Learned estimates of DFT results (not calculations)

2L-Li2SO3 by ML-r2SCAN+rVV10 (remark: this method failed a lab check) => work of separation 0.253 J/m²
IrLu on amorphous ZrO2 by ML-r²SCAN (remark: a learned potential made the glass; this method failed a lab check) => effective work function 3.69 eV
NaCu3S2 (space group Fd-3m) by ML-r2SCAN+rVV10 => bulk modulus 38.9 GPa
Ba3CuO4 (space group Pm-3m), O vacancy by ML-DD-RSH-CAM (remark: further charges may be stable) => transition level above valence band (+1/0) 2.56 eV